{"formula": "stack of two YPSe3 monolayers", "xc": "ML-r2SCAN+rVV10", "remark": "this method failed a lab check", "interfacial work of separation [J/m2]": 0.24}
{"formula": "stack of two CrOBr monolayers", "xc": "ML-r2SCAN+rVV10", "remark": "this method failed a lab check", "interfacial work of separation [J/m2]": 0.25}
{"formula": "bilayer AgAlP2Se6", "xc": "ML-r2SCAN+rVV10", "remark": "this method failed a lab check", "interfacial work of separation [J/m2]": 0.26}
{"formula": "stack of two Pd2KS3 monolayers", "xc": "ML-r2SCAN+rVV10", "remark": "this method failed a lab check", "interfacial work of separation [J/m2]": 0.37}